Estimates for ideal, clean interfaces

lead (111)–cubic perovskite-structured strontium molybdate(IV) (110) interface | estimated r2SCAN+rVV10 (remark: this method has passed no lab check, and failed one on pairs that react) | separation work 0.76 J/m2
film of tetragonal Ta2Ni (211) on silica (110) (I-42d) | estimated r2SCAN+rVV10 (remark: this method failed a lab check: work of separation) | ideal work of separation (W_sep) 2.94 J/m2